Estimates, from a fitted model

For each compound: ML-estimated thermal conductivity [W/(m K)]; ML-estimated formation enthalpy per atom [eV/at.]; ML-estimated linear thermal expansion coefficient [ppm/K]
BaSrTe₂: 3.00, -1.99, 15
Ti₁.₀₀₇SeS: 3.81, -1.33, 17
Cs3NaSi3Se8 [P4/nbm]: 0.58, -1.07, 27
CrCuAs: 3.85, -0.19, 14
Ba₀.₈₃Rb₀.₁₇O₂: 1.24, -2.03, 27
BeAl₁.₉₉Cr₀.₀₁O₄: 31.2, -3.43, 7.5
GeCl2: 1.57, -0.91, 28
Ba₃B₂O₆: 2.27, -3.08, 15
PrAlS₃: 1.40, -1.89, 13
GaAgPtSeS₂: 0.77, -0.53, 7.9
FAlSn [F-43m, cubic]: 26.5, -1.38, 19
Li₀.₅₉Ag₀.₄₁InS₂ [Pna2₁, orthorhombic]: 1.76, -0.85, 7.9
RbAg₂H₃: 1.54, -0.01, 29
Gd₂PbO₄: 1.69, -2.97, 11
Mg₁.₉₈Mn₀.₀₂Si [Fm-3m, cubic]: 6.3, -0.22, 13
NiP₄S₈: 5.3, -0.34, 16
Sr₁₀Si₃O₁₆: 1.85, -3.31, 13
Zn₈Sn₃Ge: 26.8, -0.02, 18
GaMo₄Se₇.₉Te₀.₁ [R3m, rhombohedral]: 3.25, -0.73, 9
SrH₄SO₆: 1.04, -1.75, 23
YbMn2Bi2: 2.92, -0.36, 14
NdBTeO6: 5.0, -2.48, 6.8
LuCoPb: 2.04, -0.34, 14
Ho1.99Ni0.01O3: 8.5, -3.91, 8